Calculated results with some random noise added

| Formula | Case | Functional | Migration barrier for 3D diffusion [eV] |
|---|---|---|---|
| anatase O2Ti | interstitial argon diffusion, net charge 0 | approximate HSE06 | 0.17 |